Surrogate-model predictions

With surrogate r²SCAN+rVV10, we obtain for a body-centered tetragonal In (101)/orthorhombic ZrPtGe (001) stack a work per unit area to separate the interface into two free surfaces of 2.23 J/m^2.
With surrogate r²SCAN+rVV10, we obtain for a L10 MnPt (110)/1T-PtTe$_2$ (0001) stack a work per unit area to separate the interface into two free surfaces of 1.57 J/m^2.
Calculations on a monoclinic TaSb$_2$ (10$\bar{1}$)/cubic Cu$_3$Au (100) stack with surrogate r²SCAN+rVV10 yield a work per unit area to separate the interface into two free surfaces of 2.06 J/m^2.
Calculations on a tetragonal PtS (110)/rhombohedral RbSmO$_2$ (0001) stack with surrogate r²SCAN+rVV10 yield a work per unit area to separate the interface into two free surfaces of 0.74 J/m^2.
With surrogate r²SCAN+rVV10, we obtain for a cubic LaRu$_2$ (110)/double perovskite Ca$_3$WO$_6$ (010) stack (remark: this method failed a lab check: work of separation) a work per unit area to separate the interface into two free surfaces of 2.18 J/m^2.
With surrogate r²SCAN+rVV10, we obtain for a fcc Co (111)/orthorhombic CrB (111) stack a work per unit area to separate the interface into two free surfaces of 4.47 J/m^2.
Calculations on a cubic NiMnSb (100)/orthorhombic Cr$_3$C$_2$ (101) stack with surrogate r²SCAN+rVV10 yield a work per unit area to separate the interface into two free surfaces of 3.63 J/m^2.
With surrogate r²SCAN+rVV10, we obtain for a TiSi$_2$ (010) (Cmcm)/rhombohedral Bi (01$\bar{1}$2) stack a work per unit area to separate the interface into two free surfaces of 1.71 J/m^2.
Calculations on P63/mmc NbSe2(0001) on I-42d AgAlS2(103) with surrogate r²SCAN+rVV10 (remark: this method failed a lab check: work of separation) yield a work per unit area to separate the interface into two free surfaces of 0.29 J/m^2.
With surrogate r²SCAN+rVV10, we obtain for a pyrite-type PdSb$_2$ (110)/chalcopyrite AgAlTe$_2$ (101) stack (remark: this method failed a lab check: work of separation) a work per unit area to separate the interface into two free surfaces of 0.81 J/m^2.
Calculations on a rhombohedral NiS (10$\bar{1}$1)/hexagonal Hf (10$\bar{1}$1) stack with surrogate r²SCAN+rVV10 yield a work per unit area to separate the interface into two free surfaces of 3.95 J/m^2.
Calculations on an orthorhombic Ag$_3$Sn (001)/hexagonal Zr (10$\bar{1}$0) stack with surrogate r²SCAN+rVV10 yield a work per unit area to separate the interface into two free surfaces of 2.67 J/m^2.
Calculations on an orthorhombic Pd$_2$B (010)/γ-AgI (100) stack with surrogate r²SCAN+rVV10 (remark: this method failed a lab check: work of separation) yield a work per unit area to separate the interface into two free surfaces of 1.21 J/m^2.
Calculations on Au(111) on Al-ended LiAlO2(101) (γ-LiAlO2 structure) with surrogate r²SCAN+rVV10 (remark: this method failed a lab check: a work of adhesion's change between two substrates) yield a reversible work per unit area to separate the interface into two free surfaces of 0.82 J/m^2.
With surrogate r²SCAN+rVV10, we obtain for a CsCl-type NdCd (110)/rhombohedral LaAlO$_3$ (10$\bar{1}$4) stack (remark: this method failed a lab check: work of separation) a work per unit area to separate the interface into two free surfaces of 1.78 J/m^2.
Calculations on I4/mmm TiAl3(112) on Cm ScAl3N4(010) [wurtzite (11-20)] with surrogate r²SCAN+rVV10 (remark: this method failed a lab check: work of separation) yield a work per unit area to separate the interface into two free surfaces of 2.12 J/m^2.
With surrogate r²SCAN+rVV10, we obtain for I4/mcm Ta5Ge3(110) on Fm-3m HfO2(110) (remark: this method failed a lab check: work of separation) a work per unit area to separate the interface into two free surfaces of 2.68 J/m^2.
Calculations on a cubic Laves phase HfMo$_2$ (100)/cubic Laves phase YPt$_2$ (100) stack with surrogate r²SCAN+rVV10 yield a work per unit area to separate the interface into two free surfaces of 5.11 J/m^2.
With surrogate r²SCAN+rVV10, we obtain for a cubic ZrC (100)/orthorhombic TiSi (210) stack a work per unit area to separate the interface into two free surfaces of 2.04 J/m^2.
Calculations on a hexagonal Nb$_3$S$_4$ (10$\bar{1}$0)/hexagonal AuSn (10$\bar{1}$0) stack with surrogate r²SCAN+rVV10 yield a work per unit area to separate the interface into two free surfaces of 1.39 J/m^2.
With surrogate r²SCAN+rVV10, we obtain for a tetragonal PdHg (111)/cubic ZrO$_2$ (111) stack (remark: this method failed a lab check: work of separation) a work per unit area to separate the interface into two free surfaces of 0.81 J/m^2.
With surrogate r²SCAN+rVV10, we obtain for a tetragonal Pd$_4$S (001)/α-Ta (100) stack a work per unit area to separate the interface into two free surfaces of 5.31 J/m^2.
Calculations on a L21 Co$_2$FeAl (111)/orthorhombic Ba$_2$ZnSb$_2$ (110) stack with surrogate r²SCAN+rVV10 (remark: this method failed a lab check: work of separation) yield a work per unit area to separate the interface into two free surfaces of 1.76 J/m^2.
With surrogate r²SCAN+rVV10, we obtain for a bcc Na (100)/trigonal Sm$_2$O$_2$S (01$\bar{1}$1) stack (remark: this method failed a lab check: work of separation) a work per unit area to separate the interface into two free surfaces of 0.55 J/m^2.